Machine-learning estimates, not calculations

The B_C–Ga_C complex in 4H-SiC was studied in estimated HSE06 (remark: shallow levels aren't counted), where its (+2/+1) charge transition level above the VBM equals 0.11 eV. Within ML-HSE06, Zr on In's site next to interstitial H in zinc-blende InP (F-43m) (remark: shallow levels aren't counted) is found to have a (+2/0) charge transition level above the VBM of 0.81 eV.